Estimates, from a fitted model

Table. ML-estimated band gap E_g [electronvolts].
P2$_{1}$/c Ba$_{0.1}$Sr$_{0.9}$SnS$_{2}$ | 2.1
Bi2TeI2O11 | 3.2
Fe$_{0.97}$Mg$_{0.03}$S | 0.9
Tl$_{0.0367}$Ga$_{5.187}$Cu$_{1.1853}$Se$_{7.591}$ | 1.8
Ta$_{2}$Rb$_{3}$Se$_{11}$O | 1.7
CsTb$_{9}$Cd$_{0.8}$Ba$_{3.2}$Se$_{18}$ | 1.9
CuBaAs$_{2}$O$_{7}$ | 2.9
SrTe$_{2}$H$_{2}$O$_{8}$ | 3.7